Machine-learning estimates, not calculations

{"compound": "orthorhombic Si2N2O", "system": "substitutional Hf on the Si site paired with the H interstitial at nearest-neighbour distance", "method": "estimated HSE06", "charge-neutral pair binding energy [eV]": 0.45}
{"compound": "monoclinic ZrO2", "system": "single La atom replacing Zr next to an interstitial O atom", "method": "surrogate HSE06", "binding energy associated with La_Zr(-1) + O_i(0) → La_Zr–O_i(-1) [eV]": 0.49}
{"compound": "zinc-blende InP", "system": "Ba on In's site next to a vacancy of P", "method": "ML-HSE06", "binding energy with pair and constituents neutral [eV]": 2.25}
{"compound": "anatase TiO2", "system": "complex of a C_Ti substitution and a Cu_i interstitial", "method": "estimated HSE06", "Fermi-level-dependent binding energy at the conduction band's bottom [eV]": 1.12}
{"compound": "cubic BAs", "system": "complex of F in place of one As atom and a Sb atom occupying a B site", "method": "estimated HSE06", "binding energy (attraction positive) for F_As(-1) + Sb_B(0) → F_As–Sb_B(-1) [eV]": 3.19}
{"compound": "fluorite CeO2", "system": "As_Ce-Ga_Ce pair", "method": "ML-estimated HSE06", "binding energy (positive if they attract) (As_Ce(+1) + Ga_Ce(+2) → As_Ce–Ga_Ce(+3)) [eV]": 0.53}
{"compound": "α-Al2O3", "system": "C_O-Nb_Al complex", "method": "surrogate HSE06", "defect-pair binding energy for C_O(-1) + Nb_Al(0) → C_O–Nb_Al(-1) [eV]": 1.91}
{"compound": "zinc-blende GaAs", "system": "Cr at an interstitial site immediately neighbouring a single Te atom replacing As", "method": "surrogate HSE06", "binding energy for Te_As(+1) + Cr_i(0) → Te_As–Cr_i(+1) [eV]": 0.17}
{"compound": "baddeleyite-type HfO2", "system": "La on Hf's site next to interstitial N", "method": "surrogate HSE06", "binding energy (attraction positive) for La_Hf(-1) + N_i(+1) → La_Hf–N_i(0) [eV]": 0.78}
{"compound": "crystalline InGaZnO4, with Ga and Zn ordered in rows", "system": "complex of Mn on the Zn site and Y on the Zn site", "method": "ML-estimated HSE06", "binding energy (positive if they attract) (between neutral defects) [eV]": 0.1}
{"compound": "wurtzite ZnO", "system": "nearest-neighbor pair of a Zn atom at an interstitial site and Sn at a Zn site", "method": "ML-HSE06", "binding energy in the neutral charge state [eV]": 0.05}
{"compound": "tetragonal SrTiO3", "system": "F_O-W_Ti complex", "method": "ML-estimated HSE06", "fixed-charge binding energy (q = +3) [eV]": -0.2}
{"compound": "wurtzite AlN", "system": "Fe on Al's site next to Zr on Al's site", "method": "estimated HSE06", "complex binding energy, Fe_Al(-1) + Zr_Al(+1) → Fe_Al–Zr_Al(0) [eV]": 0.89}
{"compound": "wurtzite GaN", "system": "substitutional C on the Ga site and substitutional Hf on the Ga site on neighbouring sites", "method": "ML-estimated HSE06", "binding energy (positive if they attract) (C_Ga(+1) + Hf_Ga(+1) + 2 e⁻ → C_Ga–Hf_Ga(0)) [eV]": 0.73}
{"compound": "Hf0.5Zr0.5O2 in hafnia's polar orthorhombic form, with Hf and Zr in alternate (001) planes", "system": "In_Hf substitution next to a Hf vacancy", "method": "ML-HSE06", "pair binding energy at total charge 0 [eV]": 0.82}
{"compound": "4H-SiC", "system": "Ge_Si-K_i pair", "method": "estimated HSE06", "stabilization energy of the pair in Ge_Si(0) + K_i(+1) → Ge_Si–K_i(+1) [eV]": 0.07}